Properties predicted by machine learning for materials that may not exist

Calculations on the Li–Mg antisite pair in Cs2Li2Mg5Sc3Zn2 [P-42m] (charge: 0) with ML-r2SCAN meta-GGA yield a formation energy of a close antisite pair of -0.17 eV.

With ML-r2SCAN meta-GGA, we obtain for the Sn–Ag antisite pair in YAgSn [P63mc] (charge: 0) a formation energy of a close antisite pair of 1.50 eV.

Calculations on the W–Fe antisite pair in WFeBi2 [P3m1] (charge: 0) with ML-r2SCAN meta-GGA yield a formation energy of a close antisite pair of 1.34 eV.

Calculations on the Ir–La antisite pair in La14Si9Te2Ir7 [C2221] (charge: 0) with ML-r2SCAN meta-GGA yield a formation energy of a close antisite pair of 4.26 eV.

Calculations on the Nb–La antisite pair in La3NbB7 [Cmcm] (charge: 0) with ML-r2SCAN meta-GGA yield a formation energy of a close antisite pair of 3.20 eV.

Calculations on the Li–Ga antisite pair in K3LiGa2O5 [R3m] (charge: 0) with ML-r2SCAN meta-GGA yield a formation energy of a close antisite pair of 1.13 eV.

With ML-r²SCAN+U, we obtain for the H–O antisite pair in Sb2(HPO3)3 [P63/m] (charge: 0) a formation energy of a close antisite pair of 1.68 eV.

With ML-r²SCAN+U, we obtain for the Ba–Zr antisite pair in Ba3Zr2VO9 [C2/m] (charge: 0) a formation energy of a close antisite pair of 4.59 eV.